Rough figures, taken from calculations and perturbed at random

approximate HSE06 run on 4H-SiC, (Ge_Si–C_i) defect complex finished: pair binding energy for neutral pair from neutral constituents (> 0 is attractive) = -0.31 eV
approximate HSE06 run on baddeleyite (ZrO2), (Cl_O–N_O) defect complex (remark: at or just beyond a band edge in HSE06) finished: (−1/−2) defect level above the top of the valence band = 5.7 eV
approximate HSE06 run on monoclinic HfO2 (space group P21/c), (Sc_Hf–Sn_Hf) defect complex finished: pair binding energy for Fermi level in the middle of the gap (> 0 is attractive) = -0.08 eV
approximate HSE06 run on zinc-blende GaAs, (C_As–Va_Ga) defect complex (remark: C_As–v_Ga(0) can rearrange into a lower defect; the host may rearrange around C_As–v_Ga(0); C_As–v_Ga can rearrange into a lower defect) finished: (0/−1) defect level below the bottom of the conduction band = 0.96 eV
approximate HSE06 run on ZnGaInO4 (space group P2/m), (Mg_Zn–O_i) defect complex, chemically ordered alloy finished: pair binding energy for Mg_Zn^× + O_i^× → (Mg_Zn-O_i)^× (> 0 is attractive) = -0.13 eV
approximate HSE06 run on cubic diamond (C), (B_C–Ge_C) defect complex finished: pair binding energy for B_C′ + Ge_C^× → (B_C-Ge_C)′ (> 0 is attractive) = -0.63 eV
approximate r2SCAN run on zinc-blende ZnTe (space group F-43m), vacancy-mediated Se diffusion on the Te sublattice, q = 0 finished: migration barrier for 3D percolation = 1.95 eV
approximate HSE06 run on rutile (TiO2), (Va_O–Va_Ti) defect complex (remark: sensitive to the host's soft mode; the host may rearrange around v_O–v_Ti(+2); a lower state of v_O–v_Ti(+2) may be missing; the host may rearrange around v_Ti(0)) finished: pair binding energy for Va_O^•• + Va_Ti^× → (Va_O-Va_Ti)^•• (> 0 is attractive) = 0.35 eV
approximate HSE06 run on wurtzite GaN (space group P63mc), Cd on Ga's site next to Cd on Ga's site finished: pair binding energy for neutral pair from neutral constituents (> 0 is attractive) = -0.31 eV
approximate HSE06 run on α-quartz SiO2, (N_O–Va_O) defect complex (remark: N_O–v_O(+2) has rearranged away from the named sites; N_O–v_O(+1) has rearranged away from the named sites) finished: (+2/+1) defect level above the top of the valence band = 0.41 eV
approximate HSE06 run on θ-Al2O3 (space group C2/m), Ga on Al's site next to a vacancy of O finished: (0/−1) defect level below the bottom of the conduction band = 0.12 eV
approximate HSE06 run on hexagonal BN, (Al_B–Al_B) defect complex (remark: Al_B–Al_B(0) has rearranged away from the named sites) finished: pair binding energy for Al_B^× + Al_B^× → (Al_B-Al_B)^× (> 0 is attractive) = 0.18 eV
approximate HSE06 run on tungstenite (WS2) (space group P63/mmc), (Nb_W–Va_S) defect complex finished: pair binding energy for neutral pair from neutral constituents (> 0 is attractive) = -0.41 eV
approximate r2SCAN run on rock-salt ZrN (space group Fm-3m), vacancy-mediated O diffusion on the N sublattice finished: migration barrier for 3D percolation = 3.58 eV
approximate HSE06 run on zircon (ZrSiO4), (La_Zr–Y_Zr) defect complex finished: pair binding energy for La_Zr^× + Y_Zr′ → (La_Zr-Y_Zr)′ (> 0 is attractive) = 0.55 eV
approximate HSE06 run on zinc-blende Si0.5Ge0.5 (space group F-43m), (As_Si–Va_Ge) defect complex, chemically ordered alloy (remark: As_Si–v_Ge(0) can rearrange into a lower defect; v_Ge(0) can rearrange into a lower defect) finished: pair binding energy for neutral pair from neutral constituents (> 0 is attractive) = 1.79 eV
approximate r2SCAN run on rutile SnO2 (space group P42/mnm), Zn hopping between interstitial positions, q = +2 (remark: The lowest form's or the saddle's largest moves, in the smaller cell and then in HSE06, add up to over 0.8 Å, so HSE06's value is less sure) finished: migration energy barrier along the [0 0 1] direction = 0.17 eV
approximate r2SCAN run on bulk 2H-WSe2 (space group P63/mmc), vanadium hopping between interstitial positions, q = +2, unpaired electrons: 3 (remark: r2SCAN's barrier changed by -0.15 eV from the smaller supercell to the larger, so it may not be converged in the cell's size; In r2SCAN, at the lowest form or the saddle, the supercell's whole layers have slid past each other by 0.3 Å, which one atom in a real crystal can't cause, so the real barrier may differ) finished: E_mig within the (0 0 1) plane = 1.27 eV
approximate HSE06 run on cubic Y2O3 (space group Ia-3), Al on Y's site next to Ge on Y's site finished: pair binding energy for neutral pair from neutral constituents (> 0 is attractive) = 0.34 eV
approximate HSE06 run on 2H-AlN, (Ga_Al–Zr_Al) defect complex finished: (+1/0) defect level above the top of the valence band = 4.61 eV
approximate HSE06 run on beta-Ga2O3, (Si_Ga–Va_O) defect complex finished: pair binding energy for Si_Ga^• + Va_O^× → (Si_Ga-Va_O)^• (> 0 is attractive) = -1.16 eV
approximate r2SCAN run on bcc W (space group Im-3m), vacancy-mediated In diffusion on the W sublattice finished: migration barrier for 3D percolation = 2.88 eV
approximate HSE06 run on cubic CeO2, Sc_Ce center (remark: the host may rearrange around Sc_Ce(+1)) finished: (+1/−1) defect level above the top of the valence band = 1.06 eV
approximate HSE06 run on β-Si3N4, (Mg_Si–Va_N) defect complex finished: pair binding energy for Fermi level at the valence band maximum (> 0 is attractive) = 2.7 eV